Output of a DFT surrogate for possibly hypothetical materials (not simulated directly):

Calculations on Ba4Mn3O10 [Cmce] with ML-r2SCAN+U (remark: without LO-TO splitting) yield a highest phonon wavenumber at q = 0 (without LO–TO splitting) of 740 cm-1.

With ML-r2SCAN, we obtain for W5Sn [Cmmm] a bulk elastic modulus of 265 GPa.